Neural-network predictions for possibly hypothetical materials

With ML-DFT-r2SCAN, we obtain for Mo2N on BeTe(110) an energy per unit interface area of 1.30 J m-2.